Estimates, from a fitted model

compound | ML-estimated longitudinal sound velocity [km s⁻¹]
MgHfN₂ = 6.8
SrSn₁₀Ru₂ = 3.83
CaNi₂Sb₂Zn = 4.50
Cu₀.₉₁Ag₀.₀₉InTe₂ (I4̄2d) = 3.51
Cs₂ErBr₅ = 2.23
Li₂NiSnSe₄ (I4̄) = 3.50
Ir₂NdP₂ = 4.83
Rb2Mo3WO13 (P21/c) = 3.86
Au2S3 = 2.63
K₈Zn₁₆.₀₅Cu₁.₉₅Sb₂₈ = 3.40
Ti₂ZnC = 7.0
Ag₂SnHgTe₄ = 3.01
AgBr₀.₁I₀.₉ = 2.48
TaCoSe₂ = 3.47
TbAgTe₂ = 3.20
MnMoFe = 5.8
VFeSb₀.₉Ge₀.₁ (F4̄3m) = 5.1
ZrMnMo = 5.4
Zr₂RhC = 5.6
CrGe₂ = 5.5
K₅CoCl₇ = 3.66
Ga2InSb3 = 4.02
PdAsSe₀.₈₅S₀.₁₅ = 4.43
EuI₃ = 2.30
Al₅Bi₃S₁₂ = 3.84
Tl₃NiBr₁₁ = 2.07
Mn₀.₅Mg₀.₅ = 5.2
Cu₀.₈Ag₀.₂GaTe₂ = 3.74
Er₁.₁₂Ir₀.₉₃₁Rh₀.₀₄₉Sb₀.₉ = 4.00
ZrSiO (P6̄2m) = 7.7
K₂GeW₃O₁₂ = 4.16
Tb₂Sc₇VO₁₆ = 7.4